Neural-network predictions for real and hypothetical materials (not first-principles results):

| crystal | space group | case | method | result |
|---|---|---|---|---|
| Na2FeI4 | Amm2 | - | ML-r2SCAN+U+rVV10 | formation energy -1.0 eV/atom |
| α-Cr | - | single copper impurity atom | ML-DFT-r2SCAN | solution energy relative to the elemental solute 0.9 eV |